Machine-learning estimates, not calculations

formula, functional, remark, work of separation (WoS) [J/m^2]
cubic HoMg (110)/tetragonal CaGeN₂ (001), ML-r²SCAN+rVV10, this method failed a lab check: work of separation, 2.6
tetragonal Mo₅Si₃ (100)/tetragonal TaP (001), ML-r²SCAN+rVV10, -, 5.02
orthorhombic MgB₄ (100)/orthorhombic AlTaO₄ (010), ML-r²SCAN+rVV10, -, 1.03
cubic Ni₃Si (110)/tetragonal CoSn₂ (101), ML-r²SCAN+rVV10, -, 3.18
TaN (101̄1) (P6̄m2)/tetragonal Mo₂N (100), ML-r²SCAN+rVV10, -, 4.04
hexagonal Ti (0001)/tetragonal SrGa₄ (112), ML-r²SCAN+rVV10, -, 2.76
I4/mmm Pt2Si(101) on Pm-3m KZnF3(110), ML-r²SCAN+rVV10, this method failed a lab check: work of separation, 0.52
P-6m2 ZrTe(10-10) on P6/mmm YSi2(10-11), ML-r²SCAN+rVV10, -, 0.61
P63/mmc Nb4AlC3(0001) on Fd-3m Si(100), ML-r²SCAN+rVV10, this method failed a lab check: work of separation, 3.78
hexagonal BaAgP (112̄0)/cubic InSb (111)A, ML-r²SCAN+rVV10, -, 1.01
hexagonal Nb₅N₆ (101̄0)/orthorhombic Ba₂ZnBi₂ (010), ML-r²SCAN+rVV10, this method failed a lab check: work of separation, 1.73
hexagonal MoSe₂ (0001)/orthorhombic PtF₄ (100), ML-r²SCAN+rVV10, -, 0.63
Fm-3m Co(100) on P-43m Cu3TaS4(100), ML-r²SCAN+rVV10, this method failed a lab check: work of separation, 1.9
Fm-3m ZrN(100) on P63/mmc PdTe(10-10), ML-r²SCAN+rVV10, -, 1.35
orthorhombic FeB (110)/hexagonal LaGa₂ (101̄1), ML-r²SCAN+rVV10, -, 2.24
I4/m Nb5Se4(100) on P42/mnm Bi2MgO6(110), ML-r²SCAN+rVV10, this method failed a lab check: work of separation, 2.01